Surrogate-model predictions

We ran surrogate r²SCAN+rVV10 on Pt(111)/SrMg2As2(0001) (remark: this method failed a lab check: work of separation) and found that its work of separation is 2.39 J/m².
When Ce(001) deposited on MoB2(01−12) is calculated with surrogate r²SCAN+rVV10 (remark: this method has passed no lab check, and failed one on pairs that react), the work of separation is 3.51 J/m².
When BiAlO3(11-20)/LaGaO3(100) is calculated with surrogate r²SCAN+rVV10, the work of separation is 3.05 J/m².
When Pm-3n Mo3Ge(110) on P63/mmc Lu(10-11) is calculated with surrogate r²SCAN+rVV10, the work of separation is 3.84 J/m².